ML-r²SCAN+rVV10 gives K₂Mn₂P₆Sr₅ in P4/nmm (remark: without LO-TO splitting) a highest-frequency Γ mode without LO–TO splitting of 337 cm^-1. ML-r2SCAN predicts that Co₃₁O₃₂Zn in Pm3̄m (remark: without LO-TO splitting) has a highest-frequency Γ mode without LO–TO splitting of 585 cm^-1. ML-r²SCAN+U predicts that Ag₂CoF₇Ni in Imma (remark: without LO-TO splitting) has a highest-frequency Γ mode without LO–TO splitting of 566 cm^-1. ML-r2SCAN gives CoPSe₂Te₂ in Pm (remark: without LO-TO splitting) a highest-frequency Γ mode without LO–TO splitting of 414 cm^-1. ML-r2SCAN predicts that AuCeF₆ in P1̄ (remark: without LO-TO splitting) has a highest-frequency Γ mode without LO–TO splitting of 536 cm^-1. ML-r2SCAN predicts that YB3O6 in R-3 (remark: without LO-TO splitting) has a highest-frequency Γ mode without LO–TO splitting of 1509 cm^-1. ML-r2SCAN predicts that Ir₂O₁₀Sc₉Tl₂ in Imma (remark: without LO-TO splitting) has a highest-frequency Γ mode without LO–TO splitting of 662 cm^-1. ML-r²SCAN+rVV10 predicts that potassium iodide in Pm3̄m (remark: without LO-TO splitting) has a highest-frequency Γ mode without LO–TO splitting of 105 cm^-1. ML-r²SCAN+rVV10 predicts that As₄Ca₄Zr in P4₂/nmc (remark: without LO-TO splitting) has a highest-frequency Γ mode without LO–TO splitting of 299 cm^-1. ML-r2SCAN gives BiGaS₃ in Pnma (remark: without LO-TO splitting) a highest-frequency Γ mode without LO–TO splitting of 360 cm^-1. ML-r2SCAN predicts that Fe₃K₁₂NdO₆Te₉Y₃ in C2 (remark: without LO-TO splitting) has a highest-frequency Γ mode without LO–TO splitting of 532 cm^-1. ML-r2SCAN gives MgO₄PdZn in Imma (remark: without LO-TO splitting) a highest-frequency Γ mode without LO–TO splitting of 645 cm^-1. ML-r2SCAN predicts that Al4SnO8 in C2/m (remark: without LO-TO splitting) has a highest-frequency Γ mode without LO–TO splitting of 887 cm^-1. ML-r²SCAN+rVV10 gives InSbSe₃ in P2₁/m (remark: without LO-TO splitting) a highest-frequency Γ mode without LO–TO splitting of 218 cm^-1. ML-r2SCAN gives AlMnPd₂ in Fm3̄m (remark: without LO-TO splitting) a highest-frequency Γ mode without LO–TO splitting of 261 cm^-1. ML-r²SCANh gives C₃Li₂N₆Ti in R3̄c (remark: without LO-TO splitting) a highest-frequency Γ mode without LO–TO splitting of 2159 cm^-1. ML-r²SCAN+U gives perovskite O₃SmV (remark: without LO-TO splitting) a highest-frequency Γ mode without LO–TO splitting of 678 cm^-1. ML-r2SCAN gives RuSSb in P2₁3 (remark: without LO-TO splitting) a highest-frequency Γ mode without LO–TO splitting of 350 cm^-1. ML-r²SCAN+U gives CoCuMnO₉V₂ in P2₁/m (remark: without LO-TO splitting) a highest-frequency Γ mode without LO–TO splitting of 915 cm^-1. ML-r2SCAN predicts that MgO₆Sc₂Te in C2/c (remark: without LO-TO splitting) has a highest-frequency Γ mode without LO–TO splitting of 720 cm^-1. ML-r2SCAN predicts that KNaPrTaO5 in P4/nmm (remark: without LO-TO splitting) has a highest-frequency Γ mode without LO–TO splitting of 826 cm^-1. ML-r2SCAN predicts that NdTbGaAlO6 in P-1 (remark: without LO-TO splitting) has a highest-frequency Γ mode without LO–TO splitting of 722 cm^-1. ML-r2SCAN gives Au₂Ca₃O₂₄V₈ in P1̄ (remark: without LO-TO splitting) a highest-frequency Γ mode without LO–TO splitting of 997 cm^-1. ML-r²SCAN+rVV10 predicts that Bi₂HgS₄ in C2/m (remark: without LO-TO splitting) has a highest-frequency Γ mode without LO–TO splitting of 334 cm^-1. ML-PBE0 gives LiO₈Se₂Y in I4̄ (remark: without LO-TO splitting) a highest-frequency Γ mode without LO–TO splitting of 889 cm^-1. ML-r²SCAN+U gives Ca₄O₉Rh₂ in C2/c (remark: without LO-TO splitting) a highest-frequency Γ mode without LO–TO splitting of 704 cm^-1. ML-r²SCANh gives SrBe4(CN2)5 in P1 (remark: without LO-TO splitting) a highest-frequency Γ mode without LO–TO splitting of 2063 cm^-1. ML-r2SCAN gives Sr3Ta2O8 in C2/c (remark: without LO-TO splitting) a highest-frequency Γ mode without LO–TO splitting of 794 cm^-1. ML-r²SCAN+rVV10 gives ordered CsCd₀.₅Hg₀.₅Cl₃ in P6₃/mmc (remark: without LO-TO splitting) a highest-frequency Γ mode without LO–TO splitting of 292 cm^-1. ML-r²SCAN+rVV10 predicts that Ba₆Po₃STe₂ in C2/m (remark: without LO-TO splitting) has a highest-frequency Γ mode without LO–TO splitting of 156 cm^-1. ML-r2SCAN predicts that EuGe₃Mg₃N₈Si in P2₁ (remark: without LO-TO splitting) has a highest-frequency Γ mode without LO–TO splitting of 901 cm^-1. ML-HSEsol predicts that ordered ZnTe₀.₅Se₀.₅ in I4̄2d (remark: without LO-TO splitting) has a highest-frequency Γ mode without LO–TO splitting of 216 cm^-1.